Predictions of a model fitted to DFT.

MnNdOF<sub>3</sub> (P4/nmm)
functional: ML-r²SCAN, quasi-harmonic to first order
mean linear thermal expansion coefficient at 300 K from r2SCAN: 14 ppm/K

Sn (R-3m), dilute Pd solute
functional: ML-r²SCAN+rVV10
E<sub>sol</sub> relative to the pure solute element: 0.0 eV

beryllium silver phosphide BeAgP (P-62m), neutral vacant P site, μ_P at the P-rich limit
functional: ML-r2SCAN
E<sub>form</sub>: 1.4 eV

barium tungsten oxide BaW<sub>2</sub>O<sub>7</sub> (P-1), (01-1) slab
functional: ML-r2SCAN
ionization potential (IP): 7.3 eV

scandium platinum germanide ScPt<sub>2</sub>Ge<sub>2</sub> (I4/mmm)
functional: ML-r2SCAN
K<sub>0</sub>: 142 GPa

barium silver antimonide BaAg<sub>2</sub>Sb<sub>2</sub> (P4/nmm), (001) slab
functional: ML-r2SCAN
E<sub>vac</sub> − E<sub>F</sub>: 4.3 eV

lanthanum aluminum gallium nitride La<sub>6</sub>Al<sub>3</sub>Ga<sub>4</sub>N<sub>13</sub> (Cmc2<sub>1</sub>)
functional: ML-r2SCAN
high-frequency relative permittivity: 6.8

zinc hafnium oxide ZnHf<sub>2</sub>O<sub>5</sub> (P6<sub>3</sub>/mmc)
functional: ML-HSE06
estimated VBM–CBM gap: 4.4 eV

R-3 ZnPdF6(0001) on P63/mmc WSe2(0001)
functional: ML-r²SCAN+rVV10 with HSE06 band edges
VBM of ZnPdF<sub>6</sub> relative to WSe<sub>2</sub>: -3.4 eV

ordered Zr<sub>0.5</sub>Ti<sub>0.5</sub>RuTe (P-4m2)
functional: ML-HSE06
estimated VBM–CBM gap: 1.3 eV

RbLaGeS<sub>4</sub> (P2<sub>1</sub>), calculated at 300 K
functional: ML-r²SCAN+rVV10
phonon thermal conductivity of the isotopically pure crystal: 0.8 W/m-K

Sr<sub>2</sub>YSbO<sub>6</sub> (P2<sub>1</sub>/c), Li-on-Sr substitution
functional: ML-DD-RSH-CAM
remark: further charges may be stable
(1+/0) CTL above the VBM: 1.6 eV